Estimated by a model fitted to DFT

Within estimated HSE06, S on As's site next to interstitial K in zinc-blende GaAs (F-43m) is found to have a binding energy (positive if they attract) (S_As(+1) + K_i(+1) + 2 e⁻ → S_As–K_i(0)) of 0.06 eV. The Al-O pair (Al_{Hf}–O_{i}) in monoclinic HfO2 (#14) was studied in ML-estimated HSE06, where its binding energy (positive if they attract) (Fermi level at the conduction band's bottom) equals 0.03 eV. Within estimated HSE06, the Ba-S pair (BaZr–SO) in baddeleyite (ZrO2) is found to have a binding energy (positive if they attract) (Fermi level at the host's own trapped hole's level) of 0.95 eV. Within ML-predicted HSE06, the O vacancy neighboring vanadium in an interstitial position in MgO is found to have a binding energy (positive if they attract) (v_O(0) + vanadium_i(+2) → v_O–vanadium_i(+2)) of 1.25 eV.